| Crystal | Theory | Remark | ΔE_c (second layer relative to the first layer) [eV] |
|---|---|---|---|
| Si0.1875Ge0.8125/Si0.78125Ge0.21875 on Si(110) | ML-HSE06 + spin-orbit coupling | this method failed a lab check | -0.1 |
| GaAs/GaSb0.5P0.5 on InP(110) | ML-HSE06 + spin-orbit coupling | this method failed a lab check | 0.6 |